Surrogate-model predictions

According to estimated r²SCAN+rVV10, bcc Na (111) deposited on tetragonal Ba2SnO4 (001) (remark: this method failed a lab check: work of separation) has an interface separation energy of 0.6 J m⁻².
At the estimated r²SCAN+rVV10 level, cubic LuNiSb (100) deposited on orthorhombic YCuS2 (100) shows an interface separation energy of 1.2 J m⁻².
At the estimated r²SCAN+rVV10 level, tetragonal ZnGeAs2 (110) deposited on cubic Rb2O (110) shows an interface separation energy of 1.2 J m⁻².
At the estimated r²SCAN+rVV10 level, tetragonal PbTiO3 (210) deposited on cubic Mg3NF3 (100) shows an interface separation energy of 1.6 J m⁻².
According to estimated r²SCAN+rVV10, tetragonal NbPd3 (101) deposited on cubic V3Sn (110) has an interface separation energy of 5.5 J m⁻².
At the estimated r²SCAN+rVV10 level, cubic CdS (111)A deposited on trigonal Ge2As2Te5 (0001) shows an interface separation energy of 0.3 J m⁻².
At the estimated r²SCAN+rVV10 level, rock-salt ThP (100) deposited on fcc Al (100) shows an interface separation energy of 1.4 J m⁻².
At the estimated r²SCAN+rVV10 level, Pa-3 CoS2(100) on P63/mmc Cd(0001) shows an interface separation energy of 0.7 J m⁻².